Estimates for ideal, clean interfaces

Calculations on a cubic TlBr(110)/SiC(100) [F-43m] junction with ML-estimated r2SCAN+rVV10 yield a work of separation of 1.3 J/m².
Calculations on a cubic Ag(110)/orthorhombic PdSe2(001) junction with ML-estimated r2SCAN+rVV10 (remark: this method failed a lab check: work of separation) yield a work of separation of 1.1 J/m².
With ML-estimated r2SCAN+rVV10, we obtain for a cubic SrTiO3(100)/orthorhombic Ca3Ti2O7(100) junction a work of separation of 2.9 J/m².
With ML-estimated r2SCAN+rVV10, we obtain for a tetragonal In(101)/cubic MgAl2O4(111) junction (remark: this method failed a lab check: work of separation) a work of separation of 1.9 J/m².
Calculations on F-43m Li2AgSb(110) on F-43m CuCl(110) with ML-estimated r2SCAN+rVV10 yield a work of separation of 1 J/m².
With ML-estimated r2SCAN+rVV10, we obtain for a monoclinic Sc2Si2O7(010)/trigonal SnSe2(0001) junction a work of separation of 0.4 J/m².
Calculations on a monoclinic MoTe2(001)/orthorhombic SiB3(010) junction with ML-estimated r2SCAN+rVV10 (remark: this method failed a lab check: work of separation) yield a work of separation of 0.6 J/m².
With ML-estimated r2SCAN+rVV10, we obtain for a cubic InP(110)/tetragonal CuInSe2(101) junction a work of separation of 0.7 J/m².
With ML-estimated r2SCAN+rVV10, we obtain for a cubic Na(110)/orthorhombic LaYO3(110) junction (remark: this method failed a lab check: work of separation) a work of separation of 0.6 J/m².
With ML-estimated r2SCAN+rVV10, we obtain for a hexagonal Zr5Ge3(10-10)/cubic Co2MnGa(110) junction a work of separation of 3.8 J/m².
Calculations on R32 Ni3Se2(10-11) on Ia-3 AgSbF6(100) with ML-estimated r2SCAN+rVV10 (remark: this method failed a lab check: work of separation) yield a work of separation of 0.7 J/m².
Calculations on a TiSi2(010) [Cmcm]/hexagonal WC(11-20) junction with ML-estimated r2SCAN+rVV10 yield a work of separation of 4.3 J/m².